At the ML-r2SCAN+rVV10 level, amorphous Hf₀.₇₇Ge₀.₂₃O₂ (remark: a learned potential made the glass) shows an elastic modulus (E) of 129 GPa. At the ML-r2SCAN level, Ba₄Li₂BeAs₄ [Pnma] shows a bulk modulus of 36.2 GPa. According to ML-r2SCAN, amorphous Sn₀.₄₁Zn₀.₃₅Si₀.₂₄O₁.₆₅ (remark: a learned potential made the glass) has a zero-frequency dielectric constant of 11.4. At the ML-PBEsol level, the (1 2 1) face of CaRhSi₂ [Pnma] shows a specific surface energy of 1.33 J/m^2. At the ML-r2SCAN level, Cu₂SiS₃ [Cmc2₁] shows a mean linear CTE at 300 K of 10.6 10⁻⁶/K. According to ML-r2SCAN, the (101) surface of RbMoS2F3 [Imma] has an ionization potential (IP) of 5.45 eV. According to ML-r2SCAN+U, SrVCu₄Ge₂O₁₀ [Pnma] has a CBM effective mass of 3.0 m₀. At the ML-r2SCAN with HSE06 band edges level, Si on Sb's site in LiSbF6 [R-3] (in the growth that favours it most) (remark: further charges may be stable) shows a defect formation energy at mid-gap of 0.61 eV. At the ML-r2SCAN level, the (10-12) surface of Al3N [P63/mmc] shows a specific surface energy of 0.95 J/m^2. According to ML-r2SCAN+rVV10, Ca₃PrBi₃ [P2₁3] has a CBM effective mass of 1.69 m₀. At the ML-r2SCAN level, KBe₄P₃ [Cmcm] (temperature: 300) shows a mean κ_lat at 300 K with no phonon–isotope scattering (r2SCAN phonon BTE) of 9.1 W/m·K. According to an ML model of the study of a defect (r2SCAN, against HSE06's band edges), F_{O} in BaCrO₃ [Pnma] (remark: further charges may be stable) has a formation energy of the defect with the Fermi level at mid-gap, under growth conditions that favour it of 0.32 eV.